Surrogate-model predictions for materials that may not exist (not simulated directly):

| crystal | symmetry | system | functional | remark | result |
|---|---|---|---|---|---|
| LaYFe4Si5Ru4Rh | I4/mmm | neutral V_Y center, Y-rich | ML-LDA | - | defect formation energy 4.79 eV |
| C13H11F6Te4P | P2_1/m | - | ML-r2SCAN+rVV10 | - | predicted band gap 1.41 eV |
| GeF4 | I4_1/amd | - | ML-r²SCAN | - | energy of formation -2.53 eV per atom |
| interface of In0.5Ga0.5Sb with Cd0.8125Mg0.1875Se0.25Te0.75, pseudomorphic on GaP(110) | - | - | ML-HSE06+SOC | this method failed a lab check | electron barrier from the first layer into the second -0.03 eV |